Estimates for ideal, clean interfaces

{"compound": "K(110)/4H-type SiC(10−10) interface", "method": "surrogate r2SCAN+rVV10", "remark": "this method failed its lab check", "W_sep [J/m^2]": 1.22}
{"compound": "NiB(110) (Cmcm) with a CuAl2(101) (I4/mcm) overlayer", "method": "surrogate r2SCAN+rVV10", "W_sep [J/m^2]": 3.38}
{"compound": "La2TiO5(001) (Pnma) with a Pd(110) (Fm-3m) overlayer", "method": "surrogate r2SCAN+rVV10", "remark": "this method failed a lab check: work of separation", "W_sep [J/m^2]": 1.77}
{"compound": "P4mm BaTiO3(100) on P4mm PbTiO3(100)", "method": "surrogate r2SCAN+rVV10", "W_sep [J/m^2]": 2.58}
{"compound": "Fm-3m Ni(110) on R-3m RbSmSe2(10-14)", "method": "surrogate r2SCAN+rVV10", "remark": "this method failed a lab check: work of separation", "W_sep [J/m^2]": 1.55}
{"compound": "I4/mmm TiAl3(101) on Pmn21 Cu2CdSiS4(010)", "method": "surrogate r2SCAN+rVV10", "remark": "this method failed a lab check: work of separation", "W_sep [J/m^2]": 1.66}
{"compound": "PdAs2(111) (Pa-3) with a CoGa3(111) (P4_2/mnm) overlayer", "method": "surrogate r2SCAN+rVV10", "W_sep [J/m^2]": 2.31}
{"compound": "Pm-3m LaMg(100) on P42/mnm MgH2(100)", "method": "surrogate r2SCAN+rVV10", "remark": "this method failed a lab check: work of separation", "W_sep [J/m^2]": 1.21}
{"compound": "HfO2(11-1) (P2_1/c) with a HfC(100) (Fm-3m) overlayer", "method": "surrogate r2SCAN+rVV10", "remark": "this method failed a lab check: work of separation", "W_sep [J/m^2]": 1.48}
{"compound": "PdCu3(110) (Pm-3m) with an YPt2(110) (Fd-3m) overlayer", "method": "surrogate r2SCAN+rVV10", "W_sep [J/m^2]": 3.91}
{"compound": "HfSiO4(101) (I4_1/amd) with a MgBr2(0001) (P-3m1) overlayer", "method": "surrogate r2SCAN+rVV10", "W_sep [J/m^2]": 0.41}
{"compound": "Ca(111) on KTaO3(110) (cubic perovskite structure)", "method": "surrogate r2SCAN+rVV10", "remark": "this method failed a lab check: a work of adhesion's change between two substrates", "W_sep [J/m^2]": 1.42}
{"compound": "KLaO2(10-14) (R-3m) with an Al(111) (Fm-3m) overlayer", "method": "surrogate r2SCAN+rVV10", "remark": "this method failed a lab check: work of separation", "W_sep [J/m^2]": 0.87}
{"compound": "Re(0001)/NiSi(210) interface", "method": "surrogate r2SCAN+rVV10", "remark": "this method has passed no lab check, and failed one on pairs that react", "W_sep [J/m^2]": 3.91}
{"compound": "I-4 Cu2ZnGeTe4(100) on P63/mmc InGaO3(11-20)", "method": "surrogate r2SCAN+rVV10", "W_sep [J/m^2]": 0.59}
{"compound": "P63/mmc Sr(10-11) on Pm-3m Ti3InN(100)", "method": "surrogate r2SCAN+rVV10", "W_sep [J/m^2]": 1.44}
{"compound": "SrTe(100) (Fm-3m) with a KCl(100) (Fm-3m) overlayer", "method": "surrogate r2SCAN+rVV10", "W_sep [J/m^2]": 0.25}
{"compound": "W2C(111) (Pbcn) with an YB2(10-11) (P6/mmm) overlayer", "method": "surrogate r2SCAN+rVV10", "W_sep [J/m^2]": 3.74}
{"compound": "Ce(001)/Sn-terminated Ti2SnC(0001) interface", "method": "surrogate r2SCAN+rVV10", "remark": "this method has passed no lab check, and failed one on pairs that react", "W_sep [J/m^2]": 2.81}
{"compound": "Cs2O(10-14) (R-3m) with a CuAl(001) (C2/m) overlayer", "method": "surrogate r2SCAN+rVV10", "remark": "this method failed a lab check: work of separation", "W_sep [J/m^2]": 0.94}
{"compound": "R-3m RbDyO2(0001) on R-3 CaPtF6(01-12)", "method": "surrogate r2SCAN+rVV10", "W_sep [J/m^2]": 0.95}
{"compound": "ZrSi2(010) (Cmcm) with a Ti2O3(01-12) (R-3c) overlayer", "method": "surrogate r2SCAN+rVV10", "W_sep [J/m^2]": 3.16}
{"compound": "AgLaOS(102) (P4/nmm) with a LaSe(100) (Fm-3m) overlayer", "method": "surrogate r2SCAN+rVV10", "remark": "this method failed a lab check: work of separation", "W_sep [J/m^2]": 0.94}
{"compound": "Im-3m Li(110) on Fm-3m YSe(100)", "method": "surrogate r2SCAN+rVV10", "W_sep [J/m^2]": 0.71}